{"compound": "ZrCr2O8", "space_group": "C2/c", "method": "ML-r²SCAN + SOC", "conduction-band spin-splitting coefficient α [eV Å]": 0.0000}
{"compound": "Rb4AuI3", "space_group": "Cmmm", "method": "ML-r²SCAN + SOC", "conduction-band spin-splitting coefficient α [eV Å]": 0.0000}
{"compound": "glaserite-type K3YV2O8", "method": "ML-r²SCAN + SOC", "conduction-band spin-splitting coefficient α [eV Å]": 0.0000}
{"compound": "Sr8Pu2PClO16", "space_group": "P2_1/c", "method": "ML-r²SCAN + SOC", "conduction-band spin-splitting coefficient α [eV Å]": 0.0000}
{"compound": "K3Ca2ZnF9", "space_group": "P-3m1", "method": "ML-r²SCAN + SOC", "conduction-band spin-splitting coefficient α [eV Å]": 0.0000}
{"compound": "RbNp2SbSe4S4", "space_group": "P-1", "method": "ML-r²SCAN + SOC", "conduction-band spin-splitting coefficient α [eV Å]": 0.0000}
{"compound": "Cs5BaTaAs4P6", "space_group": "Cc", "method": "ML-r²SCAN + SOC", "conduction-band spin-splitting coefficient α [eV Å]": 0.0926}
{"compound": "KAsN2", "space_group": "I-42d", "method": "ML-r²SCAN + SOC", "conduction-band spin-splitting coefficient α [eV Å]": 0.0683}
{"compound": "C18H13BF2Np2O3", "space_group": "P-1", "method": "ML-r²SCAN + SOC", "conduction-band spin-splitting coefficient α [eV Å]": 0.0000}
{"compound": "ZnInSiAs3", "space_group": "I-42m", "method": "ML-r²SCAN + SOC", "conduction-band spin-splitting coefficient α [eV Å]": 0.1035}
{"compound": "BeSi3I7Br4", "space_group": "Cmc2_1", "method": "ML-r²SCAN + SOC", "conduction-band spin-splitting coefficient α [eV Å]": 0.1444}
{"compound": "RbInS2O8", "space_group": "C2/c", "method": "ML-r²SCAN + SOC", "conduction-band spin-splitting coefficient α [eV Å]": 0.0000}